# Approximate values from a learned model for materials that may not exist

ML-r2SCAN+rVV10 run on BiSr₆Te₂I₃ (No. 12) finished: cohesive energy including spin-orbit coupling = 3.44 eV/atom
ML-r2SCAN meta-GGA run on ZrSeP2 (P-6m2) finished: cohesive energy including spin-orbit coupling = 4.64 eV/atom
ML-r2SCAN meta-GGA run on La3Cu8Sn3 (C2/m) finished: cohesive energy including spin-orbit coupling = 4.01 eV/atom
ML-r2SCAN+rVV10 run on PtSnS4 (P2/m) finished: cohesive energy including spin-orbit coupling = 4.00 eV/atom
ML-r2SCAN meta-GGA run on InTa₂N (No. 83) finished: cohesive energy including spin-orbit coupling = 6.13 eV/atom
ML-r2SCAN meta-GGA run on SnMnCuS₄ (No. 74) finished: cohesive energy including spin-orbit coupling = 3.73 eV/atom
ML-r2SCAN meta-GGA run on SnCo₃Te (No. 26) finished: cohesive energy including spin-orbit coupling = 3.71 eV/atom
ML-r2SCAN meta-GGA run on Hg₂TeO₅ (No. 15) finished: cohesive energy including spin-orbit coupling = 2.88 eV/atom
ML-r2SCAN+rVV10 run on TaPdTe₂ (No. 64) finished: cohesive energy including spin-orbit coupling = 4.63 eV/atom
ML-r2SCAN meta-GGA run on TaBe₄KO₇ (No. 44) finished: cohesive energy including spin-orbit coupling = 6.24 eV/atom
ML-r2SCAN meta-GGA run on Sr₂TiO₄ (strontium orthotitanate) (No. 139) finished: cohesive energy including spin-orbit coupling = 6.18 eV/atom
ML-r2SCAN+rVV10 run on Sr6As2PSe (P21/c) finished: cohesive energy including spin-orbit coupling = 3.82 eV/atom
ML-r2SCAN+rVV10 run on Ba3Sr9Sb12Au8 (R3m) finished: cohesive energy including spin-orbit coupling = 3.81 eV/atom
ML-r2SCAN meta-GGA run on Li₂AsSe₃ (No. 2) finished: cohesive energy including spin-orbit coupling = 2.94 eV/atom
ML-r2SCAN+rVV10 run on Hg2CdSe2Te (Cmc21) finished: cohesive energy including spin-orbit coupling = 2.09 eV/atom
ML-r2SCAN meta-GGA run on Sc₅Si₂ (No. 15) finished: cohesive energy including spin-orbit coupling = 4.76 eV/atom
ML-r2SCAN meta-GGA run on RuHf₁₀Sb₅ (No. 97) finished: cohesive energy including spin-orbit coupling = 5.50 eV/atom
ML-r2SCAN meta-GGA run on Nb₂Mn₂O₇ (No. 227) finished: cohesive energy including spin-orbit coupling = 6.07 eV/atom
ML-r2SCAN meta-GGA run on Na₇O₂I₂Cl (No. 139) finished: cohesive energy including spin-orbit coupling = 2.88 eV/atom
ML-r2SCAN+rVV10 run on Au₂SrCs₃Sb₂ (No. 6) finished: cohesive energy including spin-orbit coupling = 2.85 eV/atom
ML-r2SCAN meta-GGA run on HfRh₂Ba₃S₉ (No. 164) finished: cohesive energy including spin-orbit coupling = 4.77 eV/atom
ML-r2SCAN meta-GGA run on Sn₉Ba₂Y (No. 123) finished: cohesive energy including spin-orbit coupling = 3.37 eV/atom
ML-r2SCAN meta-GGA run on Sn₆Ag₃As (No. 81) finished: cohesive energy including spin-orbit coupling = 2.89 eV/atom
ML-r2SCAN meta-GGA run on AgAu4Ge (Amm2) finished: cohesive energy including spin-orbit coupling = 3.42 eV/atom